# Machine-learning estimates for materials that may not exist

ZnAl2O4(110) (Fd-3m)/TiO2(100) (P42/mnm) heterojunction by ML-r2SCAN+rVV10 with HSE06 band edges → valence band lineup (ZnAl2O4 measured from TiO2) -0.06 eV
Ba2ZrO4(001) (I4/mmm)/CdO(100) (Fm-3m) heterojunction by ML-r2SCAN+rVV10 with HSE06 band edges → valence band lineup (Ba2ZrO4 measured from CdO) -0.34 eV
GaAs(100) (F-43m)/Cu2ZnGeTe4(001) (I-4) heterojunction by ML-r2SCAN+rVV10 with HSE06 band edges → valence band lineup (GaAs measured from Cu2ZnGeTe4) -0.11 eV
LaCuOSe(102) (P4/nmm)/Ca3AsN(100) (Pnma) heterojunction by ML-r2SCAN+rVV10 with HSE06 band edges → valence band lineup (LaCuOSe measured from Ca3AsN) -1.04 eV
PtS2(0001) (P-3m1)/MgAl2Se4(0001) (R-3m) heterojunction by ML-r2SCAN+rVV10 with HSE06 band edges → valence band lineup (PtS2 measured from MgAl2Se4) -0.43 eV
CuAlS2(101) (I-42d)/AlF3(11-20) (R-3c) heterojunction, fit 2 by ML-r2SCAN+rVV10 with HSE06 band edges → valence band lineup (CuAlS2 measured from AlF3) 6.63 eV
Ca3BiN(110) (Pm-3m)/YPO4(100) (I41/amd) heterojunction by ML-r2SCAN+rVV10 with HSE06 band edges → valence band lineup (Ca3BiN measured from YPO4) 6.09 eV
SrNb2O6(101) (P21/c)/Au2O3(010) (Fdd2) heterojunction by ML-r2SCAN+rVV10 with HSE06 band edges → valence band lineup (SrNb2O6 measured from Au2O3) -1.08 eV
BeO(11-20) (P63mc)/KZnF3(100) (Pm-3m) heterojunction by ML-r2SCAN+rVV10 with HSE06 band edges → valence band lineup (BeO measured from KZnF3) 0.78 eV
OsSi(110) (P213)/MgO(100) (Fm-3m) heterojunction by ML-r2SCAN+rVV10 with HSE06 band edges → valence band lineup (OsSi measured from MgO) 3.48 eV
Sc2O3(100) (Ia-3)/CaMoO4(101) (I41/a) heterojunction by ML-r2SCAN+rVV10 with HSE06 band edges → valence band lineup (Sc2O3 measured from CaMoO4) 0.74 eV
HfS2(0001) (P-3m1)/ZnAs(100) (Pbca) heterojunction by ML-r2SCAN+rVV10 with HSE06 band edges → valence band lineup (HfS2 measured from ZnAs) -1.25 eV
Ar(100) (Fm-3m)/TeO3(0001) (R-3c) heterojunction, fit 3 by ML-r2SCAN+rVV10 with HSE06 band edges → valence band lineup (Ar measured from TeO3) -1.19 eV
SrIn2P2(0001) (P63/mmc)/GaAs(110) (F-43m) heterojunction by ML-r2SCAN+rVV10 with HSE06 band edges → valence band lineup (SrIn2P2 measured from GaAs) 0.31 eV
WS2(0001) (P63/mmc)/Mg2V2O7(010) (P-1) heterojunction by ML-r2SCAN+rVV10 with HSE06 band edges → valence band lineup (WS2 measured from Mg2V2O7) 3.01 eV
ZnSe(100) (F-43m)/ZnGeAs2(110) (I-42d) heterojunction by ML-r2SCAN+rVV10 with HSE06 band edges → valence band lineup (ZnSe measured from ZnGeAs2) -0.88 eV